glassy In$_{0.47}$Ge$_{0.36}$W$_{0.17}$O$_{1.94}$ by ML-r2SCAN+rVV10 (remark: a learned potential made the glass) → density 5.94 g/cm³
amorphous ScNbO4 on monolayer MoS2 by ML-r2SCAN with hybrid band edges (remark: a learned potential made the glass; this method failed a lab check) → electron barrier 1.17 eV
junction between LaAl$_{0.5}$Lu$_{0.5}$O$_3$ and Ba$_{0.5}$Sr$_{0.5}$Hf$_{0.75}$Ti$_{0.25}$O$_3$, strained to Ba$_{0.5}$Pb$_{0.5}$Zr$_{0.5}$Ge$_{0.5}$O$_3$ (001) by an ML model of a dielectric-dependent hybrid+SOC (remark: this method failed a lab check) → electron barrier from the first layer into the second -2.35 eV
WS$_2$ monolayer/ZrTe$_2$ interface by ML-r2SCAN+rVV10 → unrelaxed work of separation 0.27 J/m²
trigonal SnSeS [P3m1], Sb incorporated on the Sn sublattice (Sb$_{Sn}$) by ML-r2SCAN+rVV10 with HSE06 band edges (remark: further charges may be stable) → transition level above valence band (0/-1) 1.31 eV
hexagonal BaSi$_4$O$_9$ [P$\bar{6}$c2], F incorporated on the O sublattice (F$_{O}$) by ML-HSE06 (remark: further charges may be stable) → transition level above valence band (+1/0) 5.06 eV
Li2GaF5 [Cmcm], (001) surface by ML-r2SCAN → surface energy 0.44 J/m2
Ca2Pd3O8 [C2/m] by ML-r2SCAN → static dielectric constant 10.9
glassy Zn$_{0.45}$B$_{0.29}$In$_{0.18}$Si$_{0.08}$O$_{1.32}$ by ML-r2SCAN+rVV10 (remark: a learned potential made the glass) → density 4.68 g/cm³
hexagonal SrAuGe$_{10}$ [P6$_3$mc] by ML-r2SCAN → plasma frequency 2.59 eV
orthorhombic La$_3$ScCo$_4$Sb$_8$ [Amm2] by ML-r2SCAN → predicted band gap 0.00 eV
monoclinic Sr$_4$Ga$_7$RhO$_{16}$ [C2/c] by ML-r2SCAN → shear modulus 40.8 GPa
junction between NaNbO$_3$ and Ba$_{0.5}$Ca$_{0.5}$HfO$_3$, strained to LSAT (001) by an ML model of a dielectric-dependent hybrid+SOC (remark: this method failed a lab check) → hole barrier from the first layer into the second 0.11 eV
glassy Si$_{0.62}$Ga$_{0.38}$O$_{1.81}$ by ML-r2SCAN (remark: a learned potential made the glass) → static dielectric constant 5.64
Cs4PuPo2Br11Cl4 [Cm] by ML-r2SCAN+rVV10 → shear modulus 6.1 GPa
BaHf0.75Ti0.25O3/SrSnO3 on PbHf0.75Sn0.25O3(001) by an ML model of a dielectric-dependent hybrid+SOC (remark: this method failed a lab check) → hole barrier from the first layer into the second 0.41 eV